ML estimates for real and hypothetical materials

We ran ML-r2SCAN+rVV10 on amorphous Ge0.47Si0.05Se0.48 (remark: a learned potential made the glass) and found that its material density is 4.64 g/cm³.
When amorphous Ag0.15C0.07Te0.78 is calculated with ML-r2SCAN+rVV10 (remark: a learned potential made the glass), the material density is 6.21 g/cm³.
When amorphous AlSiOxNy (Al:Si = 63:37, O:N = 52:48) is calculated with ML-r2SCAN+rVV10 (remark: a learned potential made the glass), the material density is 3.02 g/cm³.
When amorphous Ta0.59Bi0.37Ti0.04O2.11 is calculated with ML-r2SCAN+rVV10 (remark: a learned potential made the glass), the material density is 8.05 g/cm³.
When amorphous Hf0.54La0.27Al0.19O1.77 is calculated with ML-r2SCAN+rVV10 (remark: a learned potential made the glass), the material density is 7.54 g/cm³.
We ran ML-r2SCAN+rVV10 on amorphous Hf0.48Al0.3Zr0.12Sr0.1O1.75 (remark: a learned potential made the glass) and found that its material density is 6.86 g/cm³.
We ran ML-r2SCAN+rVV10 on amorphous Zr0.38Ti0.24Mg0.19Ge0.19O1.81 (remark: a learned potential made the glass) and found that its material density is 4.54 g/cm³.
We ran ML-r2SCAN+rVV10 on amorphous SiAlSrOxNy (Si:Al:Sr = 61:35:4, O:N = 44:56) (remark: a learned potential made the glass) and found that its material density is 3.02 g/cm³.
We ran ML-r2SCAN on amorphous Ni0.69Ta0.11Mg0.09B0.11 (remark: a learned potential made the glass) and found that its material density is 9.32 g/cm³.
When amorphous Y94Pb6 oxide is calculated with ML-r2SCAN+rVV10 (remark: a learned potential made the glass), the material density is 5.37 g/cm³.
We ran ML-r2SCAN+rVV10 on amorphous Hf62Sc20Al12Ta6 oxide (remark: a learned potential made the glass) and found that its material density is 7.86 g/cm³.
When amorphous In0.48Zn0.23Ge0.16Sn0.13O1.53 is calculated with ML-r2SCAN+rVV10 (remark: a learned potential made the glass), the material density is 6.24 g/cm³.
When amorphous Y0.44B0.42Mg0.14O1.43 is calculated with ML-r2SCAN+rVV10 (remark: a learned potential made the glass), the material density is 3.98 g/cm³.
We ran ML-r2SCAN+rVV10 on amorphous Zr0.5Hf0.29Si0.21O2 (remark: a learned potential made the glass) and found that its material density is 5.96 g/cm³.
When amorphous Co0.61Al0.2Ni0.12Hf0.07 is calculated with ML-r2SCAN (remark: a learned potential made the glass), the material density is 8.36 g/cm³.
When amorphous La0.65Al0.2Y0.15O1.5 is calculated with ML-r2SCAN+rVV10 (remark: a learned potential made the glass), the material density is 5.63 g/cm³.